{"compound": "Sc2Te2S", "space_group": "Ibam", "method": "ML-r²SCAN+rVV10", "maximum phonon gap [cm⁻¹]": 13}
{"compound": "NaErMo2O8", "space_group": "P2/c", "method": "ML-r2SCAN", "electronic polarisability [Å³ per formula unit]": 17.8}